Rough figures, taken from calculations and perturbed at random.

We report the approximate DFT (r2SCAN) energy relative to the main interface site (in place of Si, in the interior of Si) for Pb_Ge or Pb_Si at the Ge/Si(001) interface (1.69×10¹⁴ per cm²) as about 0.13 eV.
Note that the approximate HSE06 + spin-orbit coupling electron barrier from the first layer into the second for In0.25Al0.75Sb/AlSb on AlSb(001) is 0.0 eV.
The short answer is that the approximate DFT (r2SCAN) segregation energy at the deepest site for the Ir(Os) alloy at 400 K is about 0.0 eV.
Within the approximate DFT (r2SCAN) approximation, the unrelaxed work of separation for Ru3Ti in contact with a-ZrO2 (remark: a learned potential made the glass) takes the value about 3.32 J/m².
[approximate r²SCAN+rVV10 with HSE06 band edges] The hole barrier from the lower sheet into the upper for PtS2 on PtSe2 (remark: this method failed a lab check: barrier for holes) is 1.5 eV.
For Ta_i diffusion in monoclinic HfO2 (q = +5), approximate hybrid DFT (HSE06) gives the migration barrier (along [1 0 1]) as about 2.2 eV.
Estimated transition level above valence band (0/-2) for the complex formed by a Ga substitutional on Zr and the F interstitial (Ga_Zr–F_i) in baddeleyite (ZrO2) (approximate DFT (r2SCAN)): about 1.1 eV.
Our approximate hybrid DFT (HSE06) estimate of the transition level above valence band (+1/-1) for a Fe substitutional on Ti (FeTi) in antiferrodistortive TiSrO3 (remark: sensitive to the host's soft mode; the perfect host can distort, which the reference lacks) is 0.6 eV.
